Crystal; Space group; Case; Theory; Remark; Result
Tb₂AlZn; P2₁/m; neutral Zn vacancy (V_Zn), Zn-rich; ML-DFT (r2SCAN); -; formation energy E_f 1.55 eV
Ga₄Si₁₂C₁₅; I4̄3m; -; ML-hybrid DFT (HSE06); -; estimated band gap E_g 2.41 eV
MgZrRhGa; Pmmm; -; ML-DFT (r2SCAN); -; shear elastic modulus 44.3 GPa
Al₂ZrO₅; Cmcm; -; ML-hybrid DFT (HSE06); -; estimated band gap E_g 6.14 eV
BaIrSe2F; P4/nmm; -; ML-hybrid DFT (HSE06); -; estimated band gap E_g 0.21 eV
Nd₃BiSc₄O₁₂; Pm; neutral O vacancy (V_O), O-rich; ML-DFT (r2SCAN); -; formation energy E_f 5.49 eV
interface between crystalline HfTi and amorphous SiO₂; -; -; ML-DFT (r2SCAN); a learned potential made the glass; unrelaxed W_ad 3.53 J m-2
SrThCuIN₂; R3; -; ML-hybrid DFT (HSE06); -; high-frequency relative permittivity 5.84
Ta; Im3̄m; dilute solid solution of copper; ML-DFT (r2SCAN); -; dissolution energy from the elemental solute 0.69 eV
Y7LaO12; C2/c; (21-1) surface, from the bulk band edges; ML-hybrid DFT (HSE06); -; ionization potential (IP) 6.60 eV
Zn0.5Cd0.5Se/In0.5Al0.5As on InP(001); -; -; ML-HSE06+SOC; this method failed a lab check; VBO (first layer − the second layer) -0.60 eV
FeCr3Se6; Fdd2; -; ML-r²SCAN+rVV10; -; plasma frequency 0.68 eV